triclinic C26H10F8 (space group P-1) / ML-HSE / estimated band gap 2.89 eV
FeCoAl3 (space group P4mm), (100) surface / ML-r²SCAN / work function 4.03 eV
Mg2Pd6Te (space group P-62m) / ML-r²SCAN / plasma frequency 4.14 eV
trigonal BaZnIrO6 (space group P-31c) / ML-r2SCAN+U / plasma frequency 0.71 eV
orthorhombic Zr2Al3C3Bi2 (space group Fmmm) / ML-r2SCAN+rVV10 / estimated band gap 0.00 eV
monoclinic Gd2O3 (space group C2/m), H_i center, at the chemical potential limit most favorable to the defect / ML-r2SCAN with HSE06 band edges (remark: further charges may be stable) / formation energy with Fermi level in mid gap 1.02 eV
Zn5SeTe4 (space group I-4m2), (100) surface, from the bulk band edges / ML-HSE / ionization energy 5.67 eV
Ni3P(110)/Bi2Al4O9(010) stack / ML-r2SCAN+rVV10 with HSE06 band edges (remark: this method failed a lab check) / electron barrier 1.28 eV
amorphous Ge23Si19S46Te12 / ML-HSE (remark: a learned potential made the glass) / estimated gap without tail states 2.36 eV
amorphous BSiLiOx (B:Si:Li = 69:23:8) / ML-r2SCAN+rVV10 (remark: a learned potential made the glass) / density 2.05 g/cm³
rhombohedral CdSc4Sb4O (space group R3m) / ML-r2SCAN+rVV10 / bulk modulus 69 GPa
CaSO4 (space group Im-3m) / ML-r²SCAN / electronic permittivity 2.51
amorphous Ti75Hf16Ba9 oxide / ML-r2SCAN+rVV10 (remark: a learned potential made the glass) / density 5.04 g/cm³
rhombohedral KAsF6 (space group R-3) / ML-r²SCAN / electronic permittivity 1.94
Sr3Al gate electrode on a-ZrO2 / ML-r²SCAN (remark: a learned potential made the glass; this method failed a lab check) / effective work function 3.53 eV
amorphous Zr-Al-Y-O-N (cation ratio Zr:Al:Y = 65:28:7, N/(N+O) = 0.54) / ML-r2SCAN+rVV10 (remark: a learned potential made the glass) / density 5.00 g/cm³